{"formula": "Ti₂MgO₅", "sg": "Cmcm", "xc": "ML-HSE06", "high-frequency relative permittivity": 4.19}
{"formula": "ZnY₂BaO₅", "sg": "Pnma", "case": "(010)-oriented surface", "xc": "ML-r2SCAN", "surface formation energy [J/m2]": 1.22}
{"formula": "CaHfO₃/NaTaO₃ interface grown on LSAT(001)", "xc": "an ML model of a dielectric-dependent hybrid + spin-orbit coupling", "remark": "this method failed a lab check", "conduction-band edge of the second layer above that of the first layer [eV]": -2.30}
{"formula": "PbPd₂Pr", "sg": "Pmma", "case": "(100)-oriented surface", "xc": "an ML model of the study of adsorption in HSE06+D4 (starting from r²SCAN's structures)", "adsorption energy of hydrogen from HSE06 with the D4 dispersion correction [eV]": -0.56}
{"formula": "ScAuBaSe₂S", "sg": "Cmcm", "xc": "ML-HSE06", "predicted VBM–CBM gap [eV]": 1.71}
{"formula": "Cd on CdS(0001)", "xc": "ML-r2SCAN", "specific interface energy γi [J/m2]": 0.27}
{"formula": "Ti13W2O32", "sg": "Fmmm", "xc": "ML-r²SCANh", "static εr": 154}
{"formula": "La3YSc16N20", "sg": "P63/mmc", "xc": "ML-r2SCAN", "ε_elec from r2SCAN": 9.1}